Neural-network predictions for known or invented materials:

Crystal & Space group & Theory & Result \\
\hline
B2 YbMg & - & ML-r2SCAN & crystal binding energy relative to isolated atoms 2.01 eV atom⁻¹ \\
Sc$_{2}$Cu$_{2}$Sb & P4/mbm, No. 127 & ML-r2SCAN & T$_{vis}$ of a 10 nm film 22.8 % \\
C$_{11}$H$_{24}$BrClO$_{2}$ & P-1, No. 2 & ML-r2SCAN+rVV10 & predicted smallest valence-to-conduction band separation at the same k-point 5.17 eV \\
Li$_{3}$SnTe$_{4}$ & I-42m, No. 121 & ML-r2SCAN+rVV10 & stiffness coefficient c$_{44}$ 8.4 GPa \\
PdNi3P3 & Cmcm & ML-r2SCAN+rVV10 & magnitude of the spin polarisation of the Fermi-level density of states 2.3 % \\
BaAtTe3 & P212121 & ML-r2SCAN+rVV10 shifted to the HSE06 gap & predicted optical absorption onset relative to E$_{g}$ 0.224 eV \\
Si$_{6}$H$_{13}$FO$_{5}$ & P2$_{1}$, No. 4 & ML-r2SCAN+rVV10 shifted to the HSE06 gap & reciprocal dispersive power 58.0 \\
C$_{2}$H$_{5}$ClZn & Pbca, No. 61 & ML-r2SCAN+rVV10 & frequency of the highest longitudinal optical (LO) mode at the Γ point 3202 1/cm \\
SrRhPtSn2 & P2/m & ML-r2SCAN & product of electrical resistivity ρ and carrier mean free path λ 17.0 ×10⁻¹⁶ Ω m² \\
Sn$_{6}$O & P-31c, No. 163 & ML-r2SCAN & Im(ε) at 633 nm 22.6 \\
CaCuZnO3 & P4/nmm & ML-r2SCAN & μ$_{0M}$ 0.001 T \\
Sr$_{9}$Sc$_{2}$Ti$_{3}$Zn$_{3}$Bi & P-4m2, No. 115 & ML-r2SCAN & mean sound velocity v$_{m}$ 2.23 km/s \\